Machine-learning estimates, not calculations

A complex of Ga at the C position and a C vacancy in 4H-silicon carbide was studied in surrogate hybrid DFT (HSE06) (remark: shallow levels aren't counted), where its (+/2+) CTL above the VBM equals 0.47 eV.

A complex of Ga at the O position and Mn at the La position in rhombohedral perovskite lanthanum aluminate was studied in estimated hybrid DFT (HSE06), where its E$_b$ for Ga$_{O}^{+}$ + Mn$_{La}^{-}$ -> (Ga$_{O}$-Mn$_{La}$)$^{0}$ (energy cost of separating the pair) equals 1.95 eV.